Surrogate-model predictions

monoclinic HfO2 [P21/c], Lu on Hf's site next to interstitial K; ML-estimated DFT-HSE06 (remark: shallow levels aren't counted); transition level above valence band (+1/0) 0.31 eV